Properties predicted by machine learning.

Q: What does an ML model of the study of adsorption in HSE06+D4 (starting from r2SCAN's structures) give for a (102)-oriented Au₂PdZn₅ surface (I4/mmm)?
A: The ΔE_ads(CO) at the HSE06-D4 level is -0.61 eV.